## orthorhombic ZrPt₄Sn (space group Cmmm, orthorhombic)
ML-r²SCAN results
plasma energy: 4.36 eV

## Sc2PdAl (space group P4/mmm)
ML-r²SCAN results
ΔE_f: -0.69 eV/atom

## monoclinic CuPd₂F₉ (space group C2, monoclinic)
ML-HSE results
estimated bandgap: 1.24 eV

## monoclinic ordered Na₁.₅Li₀.₅W₃Se₃S (space group C2/c, monoclinic)
ML-r²SCAN+rVV10 results
ΔE_f: -0.80 eV/atom

## monoclinic RhTi₄S₈ (space group C2/m, monoclinic), (101̄) facet
ML-RPBE results
ΔE_O (RPBE): 0.63 eV

## orthorhombic Zr₄PON₂ (space group Immm, orthorhombic)
ML-r²SCAN results
estimated bandgap: 0.00 eV

## monolayer PtSe2 on VTe2
ML-r²SCAN+rVV10 results
unrelaxed work of separation W_sep: 0.29 J/m²

## amorphous Ta59Hf24Al17 oxide
ML-r²SCAN with HSE06's shift results
remark: a learned potential made the glass; this method failed a lab check
estimated Tauc-plot optical bandgap: 4.81 eV

## tetragonal SrPdRuSi₂ (space group I4̄m2, tetragonal)
ML-r²SCAN results
plasma energy: 4.03 eV

## tetragonal OsBeGe (space group I4mm, tetragonal), (100) facet
ML-r²SCAN results
sulfur adsorption energy calculated with the r²SCAN functional: -2.25 eV

## ML Bi₂Se₃ on an AuAl₂(111) electrode
ML-r²SCAN+rVV10 results
unrelaxed work of separation W_sep: 0.94 J/m²

## cubic Cu(111) on top of orthorhombic BaCu₄S₃(010)
ML-r²SCAN+rVV10 with HSE06 band edges results
remark: this method failed a lab check
n-type Schottky barrier height: 0.16 eV

## Mo₂B contact to Si(111)
ML-r²SCAN with HSE06 band edges results
remark: this method failed a lab check
n-type Schottky barrier height: 0.50 eV

## orthorhombic copper cadmium germanium sulfide (space group Pmn2₁, orthorhombic), indium replacing cadmium (In_Cd)
ML-DD-RSH-CAM results
remark: further charges may be stable
(+/0) defect level above the top of the valence band: 2.08 eV

## amorphous Fe51Ni38Zr11
ML-r²SCAN results
remark: a learned potential made the glass
energy of formation from the elements: -0.02 eV/atom

## Al0.5Ga0.5As/In0.625Al0.375As0.8125Sb0.1875 on In0.8125Ga0.1875As(001)
ML-HSE06 + spin-orbit coupling results
remark: this method failed a lab check
barrier height for electrons going from Al₀.₅Ga₀.₅As to In₀.₆₂₅Al₀.₃₇₅As₀.₈₁₂₅Sb₀.₁₈₇₅: -0.25 eV

## rhombohedral Rb₃TlCe₄Se₈ (space group R3̄m, rhombohedral)
ML-r²SCAN+rVV10 results
ΔE_f: -1.88 eV/atom

## TlCu3O2 (space group F-43m)
ML-HSE06, on the structure from r²SCAN+U results
electronic contribution to the dielectric constant: 5.44

## monoclinic AgFe₃S₅ (space group P2₁, monoclinic), silver self-interstitial (Agᵢ)
ML-r²SCAN with HSE06 band edges results
remark: further charges may be stable
(0/−) defect level above the top of the valence band: 1.78 eV

## orthorhombic Ge₃Si₂O (space group Immm, orthorhombic), (123) facet
ML-r²SCAN results
surface energy γ: 0.82 J/m²

## V(110) on SrMoO4(001) (scheelite structure)
ML-r²SCAN+rVV10 results
remark: this method failed a lab check
ideal work of separation (W_sep): 2.48 J/m²

## Y₃Au₂ contact to AlN(0001)
ML-r²SCAN with HSE06 band edges results
remark: this method failed a lab check
n-type Schottky barrier height: 2.56 eV

## hexagonal TcFe₃Ge₂ (space group P6₃/mmc, hexagonal), (0001) facet
ML-RPBE results
ΔE_C (RPBE): 2.24 eV

## In₀.₁₈₇₅Ga₀.₈₁₂₅As₀.₈₁₂₅Sb₀.₁₈₇₅/In₀.₁₈₇₅Al₀.₈₁₂₅As₀.₅Sb₀.₅, coherently strained to (001)-oriented InP
ML-HSE06 + spin-orbit coupling results
remark: this method failed a lab check
barrier height for electrons going from In₀.₁₈₇₅Ga₀.₈₁₂₅As₀.₈₁₂₅Sb₀.₁₈₇₅ to In₀.₁₈₇₅Al₀.₈₁₂₅As₀.₅Sb₀.₅: 0.79 eV